SiCu5Zn [Cm] by ML-r²SCAN → plasmonic quality factor −ε1/ε2 at 633 nm 0.82